formula, symmetry, theory, remark, predicted band-gap energy [eV]
La3BiTe2, Pm, ML-r2SCAN, -, 0.00
Ba2Nb5Zn3Fe2Ni6, F-43m, ML-r2SCAN, -, 0.00
AgCuWTe4, I222, ML-r2SCAN+rVV10, -, 0.57
ruthenium germanide Ru3Ge2, #139, ML-r2SCAN, -, 0.00
Ac2Pr8As10Ir2N, #160, ML-r2SCAN+rVV10, 4f levels left out, 0.00
Ti9Te8, P1, ML-r2SCAN, -, 0.00
CaY2Ga6, P6/mmm, ML-r2SCAN, -, 0.00
Sc2SeS2, #15, ML-r2SCAN, -, 1.54